Surrogate-model predictions

Pm-3m Ni3Si(110) on Fm-3m HgPo(110) by ML-predicted r2SCAN+rVV10 → work of separation per unit area 2.74 J m-2
Im-3m Li(100) on F-43m LiZnN(100) by ML-predicted r2SCAN+rVV10 (remark: this method failed a lab check: work of separation) → work of separation per unit area 1.47 J m-2
P63/mmc Mg(0001) on I41/amd NbBO4(100) by ML-predicted r2SCAN+rVV10 (remark: this method failed a lab check: work of separation) → work of separation per unit area 1.73 J m-2
cubic Cu(110)/hexagonal Sc2O2S(0001) by ML-predicted r2SCAN+rVV10 (remark: this method failed a lab check: work of separation) → work of separation per unit area 0.93 J m-2
tetragonal In(101)/cubic YNi2(110) by ML-predicted r2SCAN+rVV10 → work of separation per unit area 2.65 J m-2
rhombohedral AgScO2(0001)/SiC(111)A (F-43m) by ML-predicted r2SCAN+rVV10 → work of separation per unit area 2.45 J m-2
monoclinic Pd7Se2(100)/hexagonal Re(10-10) by ML-predicted r2SCAN+rVV10 → work of separation per unit area 3.84 J m-2
hexagonal AlTi4N3(0001)/tetragonal Cu2ZnSnS4(100) by ML-predicted r2SCAN+rVV10 (remark: this method failed a lab check: work of separation) → work of separation per unit area 3.17 J m-2
I-42m Cu2CdSnTe4(001) on P63mc BeO(10-10) by ML-predicted r2SCAN+rVV10 → work of separation per unit area 0.45 J m-2
cubic HfC(100)/rhombohedral Ga2O3(01-12) by ML-predicted r2SCAN+rVV10 (remark: this method failed a lab check: work of separation) → work of separation per unit area 1.37 J m-2
P63/mmc MgMoN2(10-10) on P-3m1 Ba5Nb4O15(0001) by ML-predicted r2SCAN+rVV10 → work of separation per unit area 1.33 J m-2
tetragonal SrZnF4(101)/tetragonal ZnCN2(110) by ML-predicted r2SCAN+rVV10 → work of separation per unit area 0.98 J m-2